Machine-learning estimates for possibly hypothetical materials (not simulated directly):

ML-r²SCAN run on TiRhPdAu (#47), Au–Rh exchange defect, charge: 0 finished: swap energy ΔE_swap for two nearby atoms = 0.1 eV
ML-r²SCAN+rVV10 run on ruthenium aluminide (110)–zirconium monosilicide (111) interface (remark: this method failed a lab check) finished: work of interfacial separation per unit area = 3.7 J/m^2
ML-r²SCAN+rVV10 run on Al7Si4As7 (#156) finished: bulk modulus K = 79 GPa
ML-r²SCAN run on Sc14Al11Cu4Pd (#123) finished: intraband plasma frequency = 2.7 eV
ML-r²SCAN+rVV10 run on NiAu2As2 (#2) finished: heat of formation = 0.0 eV per atom
ML-r²SCAN run on film of TcSi3 on hafnium oxide (remark: a learned potential made the glass) finished: unrelaxed work of separation = 1.8 J/m^2
ML-r²SCAN+rVV10 run on NaLaNb4O12 (#139), (1 0 3) facet finished: VBM depth below vacuum = 6.8 eV
ML-HSE06 run on LuBiO4 (#15), (1 0 2) facet, from the bulk band edges finished: VBM depth below vacuum = 7.6 eV
ML-r²SCAN run on film of crystalline RuTi on zirconia (remark: a learned potential made the glass; this method failed a lab check) finished: effective gate work function φm,eff = 3.8 eV
ML-r²SCAN run on Y2Pd4InMg3 (#115) finished: bulk modulus K = 85 GPa
ML-r²SCAN run on Ta in Ni at 450 K finished: ΔG_seg at grain boundaries = -0.5 eV
ML-r²SCAN+rVV10 with HSE06 band edges run on Fm-3m BaS(100) on P-4m2 Si3Ge(112) [diamond structure (110)] finished: valence band lineup (BaS measured from Si3Ge) = -2.1 eV
ML-r²SCAN run on Y3AlVS7 (#173), (11-20) facet, from the bulk band edges finished: VBM depth below vacuum = 3.7 eV
ML-r²SCAN+rVV10 run on P63mc Ru7B3(11-20) on P63/mmc WSe2(0001) (remark: this method failed a lab check) finished: interface separation energy = 1.3 J/m^2
ML-r²SCAN+rVV10 run on Cmcm yttrium borate (100) with a Pnnm nickel diantimonide (010) overlayer (remark: this method failed a lab check) finished: interface separation energy = 0.7 J/m^2
ML-r²SCAN+rVV10 run on amorphous La–Zr–O–N (31.1 at.% La, 12.1 at.% Zr, 28.4 at.% O and 28.4 at.% N) (remark: a learned potential made the glass) finished: ΔE_form = -2.6 eV per atom
ML-r²SCAN and r²SCAN+rVV10 run on Ga2S3 (#167) finished: low-frequency dielectric constant = 24
ML-r²SCAN run on Se3Al7 (#229) finished: intraband plasma frequency = 5.0 eV
ML-r²SCAN with HSE06's shift run on amorphous Si23.4Al6.9Mg6.2O63.4 (remark: a learned potential made the glass; this method failed a lab check) finished: estimated optical band gap Eg from the Tauc plot = 6.4 eV
ML-r²SCAN run on YZr2Pt3 (#123) finished: estimated electronic band gap = 0.0 eV
ML-r²SCAN+rVV10 run on bilayer GeTeS (remark: this method failed a lab check) finished: separation work = 0.27 J/m^2
ML-r²SCAN run on Sm3ScNi4 (#6) (remark: 4f levels left out) finished: estimated electronic band gap = 0.0 eV
ML-DD-RSH-CAM run on BiIrSe (#198), I dopant on a Se site (I_{Se}) (remark: further charges may be stable) finished: E(1+/0) - E_VBM = 1.1 eV
ML-r²SCAN+rVV10 run on tungsten(110)–rutile-structured germanium dioxide (100) interface (remark: this method failed a lab check) finished: work of interfacial separation per unit area = 2.9 J/m^2